CuIn$_{5}$Rh$_{6}$ (space group #65), (0 1 1) slab by ML-DFT (r2SCAN) → work function 4.41 eV
Ti$_{3}$C$_{2}$H$_{3}$ (space group #166), (0001) slab by ML-DFT (r2SCAN) → work function 4.17 eV